Estimates, from a fitted model

# ML-estimated refractive index n; ML-estimated total thermal conductivity [W/(cm K)]; ML-estimated polycrystalline shear modulus [GPa]
Ga2GePdO6 | 2.1 0.055 69
Ba5CuS14V2W | 2.6 0.0072 16.9
ClH2HoS2 | 2.1 0.0163 17.1
CoO3SSr2Zn | 2.2 0.0225 45.5
RbZnCl3 | 1.6 0.0072 7.9
CaNb2NiO7 | 2.2 0.0204 66
KCl0.92Br0.08 | 1.5 0.0384 9.1
AsLiNiO4 | 1.8 0.0465 57
MgGeSbAs3 | 4.0 0.0181 26.6
TiMgS3 | 3.1 0.0189 35.0
BiMg2O6V | 2.0 0.0219 41.5
LiBrO3 (space group R3m) | 1.7 0.0145 18.6
RbBr0.75Cl0.25O3 (space group R3m) | 1.6 0.0084 11.0
NdBiS3 | 3.5 0.0073 30.2
CaF3Li | 1.4 0.0376 44.1
Fe6Br3O7F (space group Pnma) | 2.3 0.060 25.6